# Estimates from a network trained on simulations (not calculations)

According to ML-r2SCAN, rhombohedral La₄Ga₂Cu₃Ir₃ (R3m) has a highest plasma frequency of 3.05 eV. According to ML-r2SCAN, orthorhombic CaY₅Al₆Ga₈Cu (Imm2) has a highest plasma frequency of 3.36 eV. At the ML-r2SCAN level, tetragonal Ni₂GaSi₃ (P4̄m2) shows a highest plasma frequency of 6.49 eV. According to ML-r2SCAN, ScFeAl (Amm2) has a highest plasma frequency of 2.53 eV. At the ML-r2SCAN level, tetragonal La₄Co (I4/m) shows a highest plasma frequency of 2.92 eV. At the ML-r2SCAN level, monoclinic Ba₃Rh₂Sn₄ (C2/m) shows a highest plasma frequency of 3.02 eV. At the ML-r2SCAN level, monoclinic LaYCu₂₂ (C2/m) shows a highest plasma frequency of 4.88 eV. According to ML-r2SCAN, tetragonal LaPdP (I4₁md) has a highest plasma frequency of 2.15 eV. According to ML-r2SCAN, Sc8NbSe3S4 (I4/mmm) has a highest plasma frequency of 3.66 eV. According to ML-r2SCAN, Ca2Ni2Ag (Immm) has a highest plasma frequency of 4.50 eV. According to ML-r2SCAN, tetragonal BaAu₂ZnSb (I4̄m2) has a highest plasma frequency of 4.76 eV. According to ML-r2SCAN, tetragonal CaY₂Sn₃ (P4/mmm) has a highest plasma frequency of 4.95 eV. At the ML-r2SCAN level, tetragonal Ba₂Y₃As₁₀Ru₂₅ (P4/mmm) shows a highest plasma frequency of 3.89 eV. According to ML-r2SCAN, Ca5Ti5Al8In (R3) has a highest plasma frequency of 1.77 eV. According to ML-r2SCAN, hexagonal La₉Al₂Zn₃₅Ga₃ (P6̄m2) has a highest plasma frequency of 3.37 eV. At the ML-r2SCAN level, monoclinic Ba₂Mo₂Ga₃ (C2/m) shows a highest plasma frequency of 3.07 eV. At the ML-r2SCAN level, rhombohedral La₃Pt₇Au₂ (R3̄m) shows a highest plasma frequency of 2.99 eV. At the ML-r2SCAN level, tetragonal KNi₁₂Be₈CdSb₄ (P4/mmm) shows a highest plasma frequency of 4.64 eV. According to ML-r2SCAN, tetragonal SrGe₄SnP₂ (P4/mmm) has a highest plasma frequency of 2.90 eV. At the ML-r2SCAN level, hexagonal Sc₂TeS (P6₃/mmc) shows a highest plasma frequency of 2.36 eV. At the ML-r2SCAN+rVV10 level, monoclinic SnPdSe₄ (P2/m) shows a highest plasma frequency of 0.94 eV. According to ML-r2SCAN, Ga2Pt3Al3 (Amm2) has a highest plasma frequency of 6.01 eV. According to ML-r2SCAN, orthorhombic Pd₅Bi₃ (Cmcm) has a highest plasma frequency of 4.11 eV. According to ML-r2SCAN, SrCu2SiP (I4mm) has a highest plasma frequency of 5.01 eV. According to ML-r2SCAN, trigonal Zr₁₆Zn₇Ni₈Ag (P3̄m1) has a highest plasma frequency of 2.15 eV. According to ML-r2SCAN, monoclinic vanadium monotelluride (Cm) has a highest plasma frequency of 0.91 eV. According to ML-r2SCAN, rhombohedral Ti₃AlGa₂FeRh₂ (R3m) has a highest plasma frequency of 1.40 eV. According to ML-r2SCAN, tetragonal RuZn₄Ga (I4/mcm) has a highest plasma frequency of 4.98 eV. At the ML-r2SCAN level, tetragonal WNi₁₂Zn₃ (P4/mmm) shows a highest plasma frequency of 3.07 eV. At the ML-r2SCAN level, monoclinic LaZnSbPbAu₃ (P2₁/m) shows a highest plasma frequency of 4.16 eV. According to ML-r2SCAN, tetragonal La₂Ni₃AuSb₄ (I4/mmm) has a highest plasma frequency of 3.75 eV. According to ML-r2SCAN, AlZn2Cu3Au6 (P4/mmm) has a highest plasma frequency of 8.32 eV.